# Neural-network predictions for materials that may not exist (not first-principles results)

We ran ML-r2SCAN+rVV10 on SbSn3O6 (space group R3) and found that its predicted energy gap is 1.4 eV.
We ran ML-r2SCAN+U on Cu3ZnSe4O12 (space group Im-3) and found that its predicted energy gap is 2.0 eV.
When Nb3Sr/a-SiO2 is calculated with ML-r2SCAN (remark: a learned potential made the glass), the work of separation with slabs frozen at the interface geometry is 2.3 J/m2.
We ran ML-r2SCAN on Pd1 Pt2 Ti3 (space group No. 65) and found that its heat of formation is -0.8 eV/atom.
We ran ML-r2SCAN with HSE06's shift on Zr0.33S0.23Te0.22Se0.22 glass (remark: a learned potential made the glass; this method failed a lab check) and found that its predicted optical gap E_opt from Tauc extrapolation is 1.6 eV.
When crystalline Nb3WC4/a-Al2O3 is calculated with ML-r2SCAN (remark: a learned potential made the glass), the work of separation with slabs frozen at the interface geometry is 1.1 J/m2.
When Ag1 Ca6 Co2 (space group No. 71) is calculated with ML-r2SCAN, the plasma energy ħω_p is 1.9 eV.
We ran ML-r2SCAN on amorphous P50Ti50 oxynitride with 46% N (remark: a learned potential made the glass) and found that its static dielectric constant ε0 is 17.
We ran ML-r2SCAN+rVV10 on glassy Ga0.95Sn0.05 (remark: a learned potential made the glass) and found that its energy of formation is 0.1 eV/atom.
When Ti4CN (space group R-3m) is calculated with ML-r2SCAN, the direction-averaged coefficient of linear thermal expansion (CLTE) at room temperature is 6 ppm/K.
When Al2 O1 Se2 (space group No. 12) (T = 300 K) is calculated with ML-r2SCAN+rVV10, the isotopically pure κph is 10 W/m-K.
When Ag1 Mg4 Sc3 (space group No. 123) is calculated with ML-r2SCAN, the incompressibility is 54 GPa.
We ran ML-r2SCAN, quasi-harmonic to first order on C5H4 (space group No. 8) and found that its average linear CTE at room temperature (r2SCAN) is 23 ppm/K.
When Sr/a-HfSiO4 is calculated with ML-r2SCAN (remark: a learned potential made the glass; this method failed a lab check), the WF_eff is 3.6 eV.
We ran ML-r2SCAN with HSE06 band edges on a Se-on-P substitution in Co1 P2 (space group No. 14) (remark: further charges may be stable) and found that its transition level ε(+/0) measured from the VBM is 0.7 eV.
We ran ML-r2SCAN with HSE06 band edges on the Lu self-interstitial in Lu1 Nb1 S4 (space group No. 15) (at the defect's most favorable μ limit) (remark: further charges may be stable) and found that its formation energy with the Fermi level at midgap is 1.0 eV.